Approximate values: calculated results with some random noise added.

For a system consisting of C migration by the vacancy mechanism in BN (F-43m, zinc-blende, on N's site, paired with a vacancy of N, charge 0), the approximate HSE highest transition state energy for dopant hopping is about 6.55 eV.
If you need the highest transition state energy for dopant hopping for vacancy-assisted diffusion of substitutional Ni on Ca sites in fluorite-type CaF2 (Fm-3m, -2 charge state, unpaired electrons: 2), approximate HSE gives 1.37 eV.
Approximate r²SCAN puts the highest transition state energy for dopant hopping for vacancy-assisted diffusion of substitutional Se on As sites in zinc-blende AlAs (F-43m, +2 charge state) (remark: The guest and the vacancy have formal charges of one sign, so they may repel, and be kept together only by the definition) at 2.25 eV.
Turning to vacancy-assisted diffusion of substitutional Pd on Ta sites in WC-type TaN (P-6m2), the approximate r²SCAN highest transition state energy for dopant hopping amounts to about 2.33 eV.
Estimated highest transition state energy for dopant hopping for vacancy-assisted diffusion of substitutional Ti on Zn sites in zinc-blende ZnS (F-43m, neutral) (approximate r²SCAN): 0.6 eV.
Approximate r²SCAN puts the highest transition state energy for dopant hopping for vacancy-assisted diffusion of substitutional Ge on Al sites in corundum Al2O3 (R-3c, -2 charge state) at about 2.35 eV.
